Estimated by a model fitted to DFT

sapphire (aluminium oxide), copper–carbon defect pair (Cu_{i}–C_{O}) by ML-estimated hybrid DFT (HSE06) → E_bind for (C_{O}-Cu_{i})′′′ formed from C_{O}′′ + Cu_{i}′ (energy cost of separating the pair) 0.75 eV
rutile titanium(IV) oxide (space group P42/mnm), iron–silicon defect pair (Fe_{i}–Si_{Ti}) by ML-predicted hybrid DFT (HSE06) → E_bind for (Si_{Ti}-Fe_{i})•• formed from Si_{Ti}× + Fe_{i}•• (energy cost of separating the pair) 0.38 eV
InGaZnO4 (space group P2/m), Na on Zn's site next to Y on Ga's site, an ordered alloy by estimated hybrid DFT (HSE06) → E_bind for (Na_{Zn}-Y_{Ga})′ formed from Na_{Zn}′ + Y_{Ga}× (energy cost of separating the pair) 0.04 eV
rhombohedral LaAlO3 (space group R-3c), P on La's site next to interstitial F by ML-estimated hybrid DFT (HSE06) → E_bind for (P_{La}-F_{i})•• formed from P_{La}•• + F_{i}× (energy cost of separating the pair) 0.68 eV
HfZrO4 (space group Pc), Fe on Hf's site next to Li on Zr's site, an ordered alloy by surrogate hybrid DFT (HSE06) → E_bind for (Fe_{Hf}-Li_{Zr})× formed from Fe_{Hf}× + Li_{Zr}× (energy cost of separating the pair) 0.67 eV
diamond cubic elemental silicon, chlorine–gold defect pair (Cl_{i}–Au_{Si}) by ML-predicted hybrid DFT (HSE06) → E_bind for (Au_{Si}-Cl_{i})•• formed from Au_{Si}• + Cl_{i}• (energy cost of separating the pair) 0.67 eV
zinc-blende GaAs (space group F-43m), Cu on Ga's site next to Fe on Ga's site by ML-predicted hybrid DFT (HSE06) → E_bind for (Cu_{Ga}-Fe_{Ga})′′′ formed from Cu_{Ga}′′ + Fe_{Ga}′ (energy cost of separating the pair) -0.6 eV
4H-carborundum, chlorine–selenium defect pair (Cl_{i}–Se_{Si}) by estimated hybrid DFT (HSE06) → E_bind for Fermi energy at the valence band edge (energy cost of separating the pair) -0.88 eV
cuprite (dicopper oxide), sodium–beryllium defect pair (Na_{i}–Be_{Cu}) by ML-estimated hybrid DFT (HSE06) → E_bind for (Be_{Cu}-Na_{i})• formed from Be_{Cu}× + Na_{i}• (energy cost of separating the pair) 0.14 eV
2H-molybdenum(IV) sulfide (space group P63/mmc), potassium–beryllium defect pair (K_{Mo}–Be_{Mo}) by ML-estimated hybrid DFT (HSE06) → E_bind for Fermi energy at the conduction band edge (energy cost of separating the pair) -0.37 eV
wurtzite AlN (space group P63mc), B on Al's site next to Fe on Al's site by ML-estimated hybrid DFT (HSE06) → E_bind for (B_{Al}-Fe_{Al})′ formed from B_{Al}× + Fe_{Al}′ (energy cost of separating the pair) 0.24 eV
zinc-blende ZnS (space group F-43m), Ca on Zn's site next to a vacancy of Zn by surrogate hybrid DFT (HSE06) → E_bind for neutral defects (energy cost of separating the pair) 0.48 eV
c-indium sesquioxide, germanium–calcium defect pair (Ge_{In}–Ca_{In}) by ML-predicted hybrid DFT (HSE06) → E_bind for (Ca_{In}-Ge_{In})• formed from Ca_{In}× + Ge_{In}• (energy cost of separating the pair) 0.4 eV
o-hafnium dioxide (space group Pca21), nitrogen–vacancy defect pair (N_{i}–V_{O}) by ML-hybrid DFT (HSE06) → E_bind for (V_{O}-N_{i})•••• formed from V_{O}•• + N_{i}•• (energy cost of separating the pair) 0.08 eV
α-quartz silicon(IV) oxide (space group P3221), niobium–boron defect pair (Nb_{Si}–B_{Si}) by surrogate hybrid DFT (HSE06) → E_bind for (B_{Si}-Nb_{Si})′′ formed from B_{Si}′ + Nb_{Si}′ (energy cost of separating the pair) -0.49 eV
monoclinic zirconium oxide (space group P21/c), beryllium–magnesium defect pair (Be_{i}–Mg_{Zr}) by ML-hybrid DFT (HSE06) → E_bind for (Mg_{Zr}-Be_{i})× formed from Mg_{Zr}′′ + Be_{i}•• (energy cost of separating the pair) 1.67 eV